ML-r2SCAN+U+rVV10 and HSE06 predicts that monoclinic MnF4 (space group C2/c, monoclinic) has a refractive index of 1.66.
ML-r2SCAN meta-GGA predicts that tetragonal TaZn4 (space group I4/m, tetragonal) (remark: probably metallic, and in good metals electrons carry most of the heat) has a minimum lattice thermal conductivity of 0.9 W/(m K).
ML-r2SCAN+U predicts that orthorhombic Co2(SnO3)F2 (space group Cccm, orthorhombic) (temp. 300 K) has a frequency below which heat is carried (50%) of 63 cm-1.
ML-r2SCAN meta-GGA gives Ba2ZrP2S9 (space group C2/c) an elastic constant (C11) of 50 GPa.